Surrogate-model predictions

monoclinic ZrO2 in P21/c, Ga on O's site next to Sb on Zr's site / ML-estimated HSE06 (remark: shallow levels aren't counted) / energy of the 0/-1 transition below the conduction band bottom 1.44 eV
CdTe, substitutional Br on the Te sublattice diffusing with a Te vacancy [+2], zinc-blende / ML-estimated r2SCAN / rate-limiting migration barrier 1.35 eV